Properties predicted by machine learning for real and hypothetical materials (not calculations).

Calculations on the point defect P_Si in tetragonal BeSiAs2 in I-42d, no. 122 with ML-r2SCAN with HSE06 band edges (remark: further charges may be stable) yield a (1+/0) defect level above the top of the valence band of 1.33 eV.
With ML-hybrid DFT (HSE06), we obtain for the point defect Gd_Zn in monoclinic ZnBi2O4 in C2/m, no. 12 (remark: further charges may be stable; 4f levels left out) a (1+/0) defect level above the top of the valence band of 2.86 eV.